ML-r²SCAN gives glassy Si0.56Ba0.29Al0.15O0.7N0.62 (remark: a learned potential made the glass) a static dielectric constant of 10.5. ML-r²SCAN predicts that amorphous B45Ge27Sn22S6 oxide (remark: a learned potential made the glass) has a static dielectric constant of 6.37. ML-r²SCAN gives glassy B2O3-Lu2O3-P2O5 (molar ratio 45:36:19) (remark: a learned potential made the glass) a static dielectric constant of 7.46. ML-r²SCAN predicts that glassy Ta2O5-HfO2-WO3 (molar ratio 41.8:32.6:25.5) (remark: a learned potential made the glass) has a static dielectric constant of 16.1. ML-r²SCAN predicts that amorphous Y72K28 oxide (remark: a learned potential made the glass) has a static dielectric constant of 15.1. ML-r²SCAN gives glassy Ge43Se32Te20Sb5 (remark: a learned potential made the glass) a static dielectric constant of 25.2. ML-r²SCAN gives glassy Zr0.76P0.24O1.17N0.63 (remark: a learned potential made the glass) a static dielectric constant of 21.8. ML-r²SCAN predicts that amorphous Hf49Nb34Ta17 oxide (remark: a learned potential made the glass) has a static dielectric constant of 19.6. ML-r²SCAN predicts that glassy HfO2-SiO2-Al2O3 (molar ratio 51:44.8:4.2) (remark: a learned potential made the glass) has a static dielectric constant of 9.8. ML-r²SCAN gives glassy Ta2O5-TiO2-Nb2O5 (molar ratio 34.8:48.5:16.7) (remark: a learned potential made the glass) a static dielectric constant of 22.9. ML-r²SCAN predicts that glassy B2O3-Ta2O5 (molar ratio 66:34) (remark: a learned potential made the glass) has a static dielectric constant of 8.4. ML-r²SCAN gives glassy TeO2-SiO2-Ta2O5 (molar ratio 76.1:22.3:1.5) (remark: a learned potential made the glass) a static dielectric constant of 16.9. ML-r²SCAN predicts that glassy Ga2O3-SnO2 (molar ratio 38.9:61.1) (remark: a learned potential made the glass) has a static dielectric constant of 13.2. ML-r²SCAN gives glassy Te47Al42Se11 (remark: a learned potential made the glass) a static dielectric constant of 11.5. ML-r²SCAN predicts that glassy Se64Sb20Ge16 (remark: a learned potential made the glass) has a static dielectric constant of 14.2. ML-r²SCAN predicts that glassy SiO2-B2O3-ZrO2 (molar ratio 63.5:19.8:16.8) (remark: a learned potential made the glass) has a static dielectric constant of 4.97. ML-r²SCAN gives glassy HfO2-Al2O3-TiO2 (molar ratio 80.2:7:12.8) (remark: a learned potential made the glass) a static dielectric constant of 18.8. ML-r²SCAN gives glassy Se39S23Ge22As16 (remark: a learned potential made the glass) a static dielectric constant of 8.2. ML-r²SCAN gives amorphous Si56P29Y15 oxide (remark: a learned potential made the glass) a static dielectric constant of 5.34. ML-r²SCAN predicts that glassy In2O3-ZnO-Sc2O3 (molar ratio 50.4:45:4.7) (remark: a learned potential made the glass) has a static dielectric constant of 15.5. ML-r²SCAN predicts that non-crystalline Ta44As35La21 (remark: a learned potential made the glass) has a static dielectric constant of 19.8. ML-r²SCAN gives glassy Al2O3-SrO-HfO2-La2O3 (molar ratio 32.6:30.6:30.6:6.2) (remark: a learned potential made the glass) a static dielectric constant of 12.8. ML-r²SCAN predicts that glassy Se52Ge36Si12 (remark: a learned potential made the glass) has a static dielectric constant of 15.0. ML-r²SCAN gives amorphous Si31Mo43H26 at 2.895 g/cm³ (remark: a learned potential made the glass) a static dielectric constant of 16.7. ML-r²SCAN gives amorphous Sb43Ge33S24 (remark: a learned potential made the glass) a static dielectric constant of 30.5. ML-r²SCAN gives glassy Al2O3-TiO2-SiO2 (molar ratio 63.9:27.9:8.2) (remark: a learned potential made the glass) a static dielectric constant of 10.6. ML-r²SCAN gives amorphous Si68Fe27La5 oxide (remark: a learned potential made the glass) a static dielectric constant of 6.01. ML-r²SCAN gives glassy Si0.58Al0.35Ti0.07O0.73N0.73 (remark: a learned potential made the glass) a static dielectric constant of 8.6. ML-r²SCAN predicts that glassy SiO2-MgO-Y2O3 (molar ratio 66:29.3:4.7) (remark: a learned potential made the glass) has a static dielectric constant of 6.67. ML-r²SCAN gives glassy N82Ge18 (remark: a learned potential made the glass) a static dielectric constant of 6.30. ML-r²SCAN gives glassy Si0.66Al0.18La0.16O1.26N0.38 (remark: a learned potential made the glass) a static dielectric constant of 9.0. ML-r²SCAN gives glassy Si67H22Sc11 (ρ = 1.937 g/cm³) (remark: a learned potential made the glass) a static dielectric constant of 13.4.